monoclinic CoH26C20N10O8 (C2)
functional: ML-r2SCAN
static dielectric constant: 4.03

orthorhombic Ca2FeBO5 (Pnma)
functional: ML-r2SCAN+U and HSE06
static dielectric constant: 14.0